Estimates, from a fitted model

# ML-estimated melting temperature [K]; ML-estimated highest zone-center phonon frequency [cm⁻¹]; ML-estimated bulk modulus B [GPa]; ML-estimated coefficient of thermal conductivity [W m⁻¹ K⁻¹]; ML-estimated Debye characteristic temperature [K]
Ta₅Re₂ is 3035 193 254 49 304
Li5Ga2 is 756 411 29.0 32 360
barium hexafluoropalladate(IV) (BaPdF₆) is 905 591 46.2 1.4 261
CeC6 is 2244 1521 139 28 519
ZrB₆N₄ is 2028 1282 217 25 912
Cs9Tl3PtF22 is 867 521 23.3 0.58 155
K₂GeSrS₄ is 1298 413 26.8 1.3 243
Re₂Y is 2670 252 209 14 262
CGeMg₂Zr is 1805 556 104 19 482
SbSeCl is 664 261 25.5 1.1 165
TiCo₂Bi is 1405 236 146 12 263
Au₅F is 1015 222 129 69 143
dinickel germanide (Ni₂Ge) is 1310 288 178 22 339
PtLa₂ is 1430 138 55 3.7 163
VCo₂ is 1523 342 214 17 463
EuCdGeTe₄ is 1008 220 28.6 0.73 156